Surrogate-model predictions (not first-principles results)

When La2RhZn [#160] is calculated with ML-r2SCAN+rVV10, the solar-weighted absorptance of an optically thick sample is 40.6 %.
When BaCa5Zn2Te2 [#5] is calculated with ML-DFT (r2SCAN), the solar-weighted absorptance of an optically thick sample is 52.0 %.
When Mn2IrAl [#63] is calculated with ML-DFT (r2SCAN), the solar-weighted absorptance of an optically thick sample is 45.8 %.
When SmH2 [Fm-3m] is calculated with ML-DFT (r2SCAN), the solar-weighted absorptance of an optically thick sample is 53.5 %.